Surrogate-model predictions for real and hypothetical materials (not simulated directly):

According to ML-r2SCAN+rVV10, glassy Se-Ge-As (25 at.% Ge and 20 at.% As, balance Se) (remark: a learned potential made the glass) has a CN_avg of 2.7.
At the ML-DFT-r2SCAN level, Y4Al9Si4Ru2Pt (space group P3m1) shows a B of 108 GPa.
According to ML-r2SCAN+rVV10, Mn2AsPSe6 (space group C2) has a conduction-band density-of-states effective mass of 1.27 mₑ.
At the ML-DFT-HSE06 level, a LaOF(103) slab (space group P4/nmm) (from the bulk band edges) shows an electron affinity (EA) of -0.08 eV.